Predictions of a model fitted to DFT (not calculations)

At the ML-r2SCAN+rVV10 level, P4/nmm LaOBr(001) on Pbam Bi2Al4O9(010), fit 2 (remark: this method failed a lab check) shows a work per unit area to separate the interface into two free surfaces of 0.13 J m-2.
According to ML-r2SCAN+rVV10, P41212 Ti5Si4(101) on P42/mnm Ti2N(110) (remark: this method failed a lab check) has a work per unit area to separate the interface into two free surfaces of 3.93 J m-2.
At the ML-r2SCAN+rVV10 level, P-3m1 SnS2(0001) grown on R-3 ZnPdF6(01-12) (remark: this method failed a lab check) shows a work per unit area to separate the interface into two free surfaces of 0.20 J m-2.
At the ML-r2SCAN+rVV10 level, R-3 ZnPdF6(0001) on F-43m BAs(110) (remark: this method failed a lab check) shows a work per unit area to separate the interface into two free surfaces of 2.61 J m-2.
At the ML-r2SCAN+rVV10 level, Fm-3m PbTe(100) grown on I-42d CuBS2(103) (remark: this method failed a lab check) shows a work per unit area to separate the interface into two free surfaces of 0.49 J m-2.
At the ML-r2SCAN+rVV10 level, P63/mmc Zr(10-11) grown on Cm ScAl3N4(010) [wurtzite (11-20)] (remark: this method failed a lab check) shows a work per unit area to separate the interface into two free surfaces of 2.81 J m-2.
At the ML-r2SCAN+rVV10 level, R3m Ga3PO7(11-20) grown on R-3m CuGaO2(01-12) (remark: this method failed a lab check) shows a work per unit area to separate the interface into two free surfaces of 1.50 J m-2.
At the ML-r2SCAN+rVV10 level, Pna21 MgSiN2(120) grown on P42/nmc HfO2(001) (remark: this method failed a lab check) shows a work per unit area to separate the interface into two free surfaces of 2.78 J m-2.
At the ML-r2SCAN+rVV10 level, Pbam Y4C5(100) grown on Fm-3m TiN(100), coincidence cell 2 (remark: this method failed a lab check) shows a work per unit area to separate the interface into two free surfaces of 1.27 J m-2.
At the ML-r2SCAN+rVV10 level, Cmcm ZrTe5(021) on P6/mmm ScB2(0001), fit 4 (remark: this method failed a lab check) shows a work per unit area to separate the interface into two free surfaces of 2.13 J m-2.
At the ML-r2SCAN+rVV10 level, P21/c As2Se3(010) grown on R-3c GaF3(10-14) (remark: this method failed a lab check) shows a work per unit area to separate the interface into two free surfaces of 0.32 J m-2.
According to ML-r2SCAN+rVV10, F-43m SiC(110) grown on I-42m Zr3GeO8(103) (remark: this method failed a lab check) has a work per unit area to separate the interface into two free surfaces of 2.64 J m-2.
At the ML-r2SCAN+rVV10 level, Fm-3m Na2Te(110) grown on F-43m ZnS(110) (remark: this method failed a lab check) shows a work per unit area to separate the interface into two free surfaces of 0.41 J m-2.
At the ML-r2SCAN+rVV10 level, P-4m2 AlGaAs2(100) [zincblende (110)] on F-43m BeSe(110) (remark: this method failed a lab check) shows a work per unit area to separate the interface into two free surfaces of 0.89 J m-2.
According to ML-r2SCAN+rVV10, Fm-3m Ni(100) grown on P43212 Y2Ge2O7(001) (remark: this method failed a lab check) has a work per unit area to separate the interface into two free surfaces of 1.40 J m-2.
At the ML-r2SCAN+rVV10 level, F-43m GaSb(100) grown on P63/mmc MnTe(10-10), coincidence cell 2 (remark: this method failed a lab check) shows a work per unit area to separate the interface into two free surfaces of 0.80 J m-2.
At the ML-r2SCAN+rVV10 level, Cmmm Nb5B6(010) grown on R-3m Ba3As2O8(01-12) (remark: this method failed a lab check) shows a work per unit area to separate the interface into two free surfaces of 1.45 J m-2.
At the ML-r2SCAN+rVV10 level, P4/mmm MnPd(001) on I-42d AgInS2(103) (remark: this method failed a lab check) shows a work per unit area to separate the interface into two free surfaces of 2.09 J m-2.
At the ML-r2SCAN+rVV10 level, Im-3m Na(100) grown on P42/mnm GeO2(110), coincidence cell 2 (remark: this method failed a lab check) shows a work per unit area to separate the interface into two free surfaces of 1.66 J m-2.
At the ML-r2SCAN+rVV10 level, Fm-3m NaBr(100) on Immm CsS(010), fit 2 (remark: this method failed a lab check) shows a work per unit area to separate the interface into two free surfaces of 0.25 J m-2.
At the ML-r2SCAN+rVV10 level, Fd-3m ZrW2(110) on I-43d Bi4Si3O12(100) (remark: this method failed a lab check) shows a work per unit area to separate the interface into two free surfaces of 3.25 J m-2.
At the ML-r2SCAN+rVV10 level, Pm-3m YMg(110) grown on C2/m As2Te3(001) (remark: this method failed a lab check) shows a work per unit area to separate the interface into two free surfaces of 2.47 J m-2.
According to ML-r2SCAN+rVV10, P-6m2 WC(10-10) on Pm-3m VTc(110) (remark: this method failed a lab check) has a work per unit area to separate the interface into two free surfaces of 6.05 J m-2.
According to ML-r2SCAN+rVV10, Cmcm CaAg(010) on F-43m CdSe(110) (remark: this method failed a lab check) has a work per unit area to separate the interface into two free surfaces of 1.32 J m-2.
At the ML-r2SCAN+rVV10 level, P-4m2 AlInP2(100) [zincblende (110)] grown on P6/mmm ScB2(10-11), coincidence cell 3 (remark: this method failed a lab check) shows a work per unit area to separate the interface into two free surfaces of 1.91 J m-2.
According to ML-r2SCAN+rVV10, P6322 Ni3N(0001) grown on Pnnm FeSe2(001) (remark: this method failed a lab check) has a work per unit area to separate the interface into two free surfaces of 2.51 J m-2.
According to ML-r2SCAN+rVV10, P-62m Pt2Ge(10-11) grown on F-43m CdS(100) (remark: this method failed a lab check) has a work per unit area to separate the interface into two free surfaces of 1.57 J m-2.
At the ML-r2SCAN+rVV10 level, Pnma PtGe(011) on P4/nmm BiOF(001) (remark: this method failed a lab check) shows a work per unit area to separate the interface into two free surfaces of 0.50 J m-2.
At the ML-r2SCAN+rVV10 level, Pmmn Cu3Al(021) grown on Cmcm TaB(111) (remark: this method failed a lab check) shows a work per unit area to separate the interface into two free surfaces of 3.77 J m-2.
At the ML-r2SCAN+rVV10 level, R-3m PdCoO2(01-12) grown on I4/mmm TiAl3(001), coincidence cell 4 (remark: this method failed a lab check) shows a work per unit area to separate the interface into two free surfaces of 3.51 J m-2.
At the ML-r2SCAN+rVV10 level, F-43m SiGe(110) on P6/mmm LaGa2(0001) (remark: this method failed a lab check) shows a work per unit area to separate the interface into two free surfaces of 2.55 J m-2.
At the ML-r2SCAN+rVV10 level, P63mc InN(11-20) grown on P6/mmm NdGa2(10-11) (remark: this method failed a lab check) shows a work per unit area to separate the interface into two free surfaces of 2.12 J m-2.